ML estimates for materials that may not exist

## Tl2Pb2IBr5 (Amm2)
ML-r2SCAN+rVV10 results
electron effective mass: 0.42 m_e